Estimates from a network trained on simulations for materials that may not exist (not calculations).

Within ML-r2SCAN meta-GGA, FrRbP₂F₁₂ in Cm, no. 8 is found to have a hole mass of 24.9 m_e.
Within ML-r2SCAN meta-GGA, the (101̄0) face of ZnC₂O₄·4H₂O in P3₁21, no. 152 (from the bulk band edges) is found to have an ionization energy of 7.04 eV.
barium niobium vanadium oxide (Ba₃Nb₂VO₉) in P3̄m1, no. 164 was studied in ML-r2SCAN+U (remark: without LO-TO splitting), where its top optical phonon equals 746 cm-1.
The (001) face of nickel zinc oxide (Ni₅ZnO₆) in C2/m, no. 12 was studied in ML-r2SCAN+U, where its ionization energy equals 5.04 eV.